Neural-network predictions for known or invented materials:

## O₉Pa₂Th₂ in P3̄m1
ML-r2SCAN meta-GGA results
formation energy from the elements: -3.92 eV per atom

## Cl₁₂MoPuRb₄Tl in P3̄m1
ML-r2SCAN+rVV10 results
formation energy from the elements: -1.98 eV per atom